Estimates from a network trained on simulations for materials that may not exist (not first-principles results):

Calculations on a Si channel with an a-Al2Si2S7 dielectric with ML-r2SCAN with hybrid band edges (remark: a learned potential made the glass; this method failed a lab check) yield a conduction band offset of Al2Si2S7 with respect to Si of 1.73 eV.
With ML-DFT (r2SCAN), we obtain for CaCuSbS3 (P2, no. 3) an ε∞ (r2SCAN) of 8.8.
Calculations on the (11-20) surface of Ca3Sc3Tl2C2 (R-3m) with ML-DFT (r2SCAN) yield a vacuum work function of 2.66 eV.
With ML-HSE06 on a learned potential's paths, we obtain for O migration by the vacancy mechanism in RaSr3Ti4O12 (P4/mmm) (charge: -2, path: the easiest) a migration energy barrier of 0.56 eV.
Calculations on Y2Te3 (C2/m, no. 12) with ML-DFT (r2SCAN) yield a mh* of 0.48 m_e.
Calculations on one cadmium and one magnesium atom with their lattice sites swapped in ordered Mg0.75Cd0.25S (P-43m, no. 215) (charge: 0) with ML-r2SCAN+rVV10 yield a formation energy of a close antisite pair of -0.03 eV.
With ML-DFT (r2SCAN), we obtain for Ag2MgNiS4 (I-4, no. 82) a K0 of 66 GPa.
Calculations on LiAgBi2S3O (P4_2/nmc, no. 137) with ML-evGW0 yield an estimated Eg of 1.05 eV.
With ML-DFT (r2SCAN), we obtain for Pd and V on each other's sites in V3Pd (P31) (charge: 0) a formation energy of a close antisite pair of 0.32 eV.
Calculations on Ba on K's site in K3Sb (Fm-3m) with ML-r2SCAN+rVV10 with HSE06 band edges (remark: further charges may be stable) yield a charge-state transition level (1+/0) referenced to the VBM of 1.47 eV.
With ML-r2SCAN+rVV10 with HSE06 band edges, we obtain for a Ni3Se2 (01-12) (R32) contact to ZnS (110) (F-43m) (remark: this method failed a lab check) an n-type Schottky barrier height of 1.63 eV.
Calculations on Fd-3m TiW(110) [bcc (110)] on Fd-3m La2Hf2O7(110) with ML-r2SCAN+rVV10 (remark: this method failed a lab check) yield a work of separation of 1.34 J/m².
Calculations on the corundum-type Al2O3 (11−20)/Cd (0001) interface with ML-r2SCAN+rVV10 with HSE06 band edges yield an n-type Schottky barrier height of 2.55 eV.
With ML-r2SCAN with HSE06's shift, we obtain for amorphous Si52Al35Ni13 oxide (remark: a learned potential made the glass; this method failed a lab check) an estimated band gap energy by the Tauc method of 5.19 eV.
With ML-DFT (r2SCAN), we obtain for Pt3Au on amorphous HfSiO4 with 2 O/nm² between them (remark: a learned potential made the glass) a work of adhesion Wad for rigid separation of 1.04 J/m².
With ML-DFT (r2SCAN), we obtain for Cu3SiGe3Pd9 (Pmm2, no. 25) an orientation-averaged linear expansion coefficient α(300 K) of 14.8 10⁻⁶/K.
Calculations on amorphous Ta-Si-O-N (cation ratio Ta:Si = 59:41, N/(N+O) = 0.17) with ML-r2SCAN with HSE06's shift (remark: a learned potential made the glass; this method failed a lab check) yield an estimated band gap energy by the Tauc method of 4.00 eV.
With ML-DFT (r2SCAN), we obtain for the interface between ZnTi and a-ZrO2 (remark: a learned potential made the glass) a work of adhesion Wad for rigid separation of 3.06 J/m².
Calculations on Cs2Zn3SnN4 (C222, no. 21) with ML-r2SCAN+rVV10 yield an average electron effective mass of 0.214 m_e.
With ML-hybrid DFT (HSE06), we obtain for a (010)-oriented SrMg2(PO4)2 surface (P-1, no. 2) (from the bulk band edges) a valence band maximum below the vacuum level of 7.63 eV.
With ML-DFT (r2SCAN), we obtain for a (101)-oriented FeCo4Al surface (C2/m, no. 12) a vacuum work function of 4.78 eV.
With ML-DFT (r2SCAN), we obtain for In2Zr2HfS6 (C2/m, no. 12) an ωp of 2.32 eV.
Calculations on the La2Hf2O7 (110) (Fd-3m)/CuGaS2 (110) (I-42d) interface with ML-r2SCAN+rVV10 with HSE06 band edges yield a valence band offset of La2Hf2O7 with respect to CuGaS2 of -2.12 eV.
Calculations on Mg2Er on ZnO (0001) with ML-r2SCAN with HSE06 band edges (remark: this method failed a lab check; 4f levels left out) yield an n-type Schottky barrier height of -0.13 eV.